Estimated by a model fitted to DFT

C2/c Y2GeO5(20-1) on I41/amd YVO4(100) | ML-r2SCAN+rVV10 | work of separation (WoS) 1.1 J m-2
tetragonal SrS2 (112)/cubic SnF3 (100) interface | ML-r2SCAN+rVV10 | work of separation (WoS) 0.7 J m-2
hexagonal MnTe (0001)/rhombohedral Sr2NBr (0001) interface | ML-r2SCAN+rVV10 | work of separation (WoS) 1 J m-2
wurtz-stannite AgCd2GaS4 (100)/cubic MgTe2 (110) interface | ML-r2SCAN+rVV10 | work of separation (WoS) 0.6 J m-2
hexagonal AuSn (0001)/trigonal SiTe2 (01-11) interface | ML-r2SCAN+rVV10 | work of separation (WoS) 1.1 J m-2
marcasite-type NiSb2 (010)/rhombohedral RbDyO2 (10-14) interface | ML-r2SCAN+rVV10 (remark: this method failed a lab check: work of separation) | work of separation (WoS) 0.5 J m-2
monoclinic Hf2Te (001)/tetragonal Sr2ZnN2 (001) interface | ML-r2SCAN+rVV10 (remark: this method failed a lab check: work of separation) | work of separation (WoS) 1.4 J m-2
cubic V3Si (100)/cubic LaH2 (111) interface | ML-r2SCAN+rVV10 | work of separation (WoS) 2.3 J m-2